Estimated by a model fitted to DFT

Within surrogate hybrid DFT (HSE06), a Te atom occupying an O lattice site paired with a Sr atom occupying a Zr lattice site in monoclinic ZrO2 (space group P21/c, No. 14) is found to have a binding energy (positive if they attract) (Sr_Zr(-2) + Te_O(+2) → Sr_Zr–Te_O(0)) of 1.7 eV.